ML-r²SCAN predicts that Ho5CuS4 (C2/m) has a longitudinal sound velocity of 4.49 km s⁻¹.